Estimated by a model fitted to DFT

surrogate r²SCAN+rVV10 gives cubic CdSe(100) grown on PbF4(001) a work of separation of 0.8 J/m².
surrogate r²SCAN+rVV10 gives RuO2(110) grown on Ag3PS4(010) (remark: this method failed a lab check: work of separation) a work of separation of 0.9 J/m².